Neural-network predictions for materials that may not exist

We ran ML-r2SCAN+rVV10 on a stack of two MnTe2 monolayers (remark: this method failed a lab check) and found that its work of adhesion is 0.38 J/m^2.